Estimates from a network trained on simulations (not simulated directly).

ZnO2H2(001)/Na2PtO2(001) heterojunction; ML-r2SCAN+rVV10 with HSE06 band edges; valence band offset (ZnO2H2 relative to Na2PtO2): -2.87 eV
film of Au2Pb on Si(110); ML-r2SCAN with HSE06 band edges (remark: this method failed a lab check); electron injection barrier: 0.73 eV